NaCuFeF₆ (space group P-31c, trigonal) by ML-r2SCAN+U shifted to the HSE06 gap => refractive index at 589 nm (across c) 1.51